Estimates, from a fitted model

Columns: ML-estimated tensile modulus [GPa]; ML-estimated enthalpy of formation ΔH_f [eV atom⁻¹]; ML-estimated atomic volume [Å³/atom]; ML-estimated Debye temperature [K]
Nb0.06Mo0.94C0.98 (Fm-3m): 510, -0.21, 10.51, 730
Ba5Nb4O13.8Se1.2: 147, -3.09, 15.40, 370
PrCoB4: 333, -0.56, 10.50, 660
orthorhombic Tb2Pt2Zn (Immm): 114, -1.02, 20.5, 230
orthorhombic Fe3Ni5 (Cmmm): 206, -0.08, 11.37, 440
Mn3SiAu: 164, -0.23, 14.60, 330
Ag0.7Li2.3PO4: 80, -2.32, 10.78, 460
SrCoGe: 68, -0.44, 22.5, 250
CoPb2: 84, 0.16, 20.8, 180
Si0.02Mn0.98AlCu2: 134, -0.17, 13.14, 350
ScTe3: 56, -0.87, 28.2, 190
HoMnRh4: 183, -0.51, 16.01, 290
Gd5Mg5Mn12Fe4Si6 (P4/mmm): 138, -0.34, 16.67, 370
N23Cu6: 26.2, 0.76, 13.25, 250
AlCo3O: 217, -0.85, 10.64, 420
FeAgAs2O7: 101, -1.34, 12.68, 370
Ni5I (F-43m): 124, -0.08, 13.80, 300
O4N0.89C0.11: 13.8, -0.03, 14.19, 210
TiHf4InN4: 289, -1.58, 13.29, 400
HoCuGe: 142, -0.68, 18.53, 340
W2AlB2: 421, -0.37, 11.00, 530
Zr0.91V0.09C: 394, -1.00, 12.88, 690
In7GeFeO8: 120, -1.53, 15.34, 340
Y0.9Lu0.1: 63, -0.10, 32.7, 220